Surrogate-model predictions

At the ML-estimated r2SCAN+rVV10 level, IrGe₄(0001) covered by Na(110) shows an ideal work of separation (W_sep) of 1.4 J m⁻². According to ML-estimated r2SCAN+rVV10, BaMg₂As₂(0001) covered by CdCl₂(0001) has an ideal work of separation (W_sep) of 0.2 J m⁻².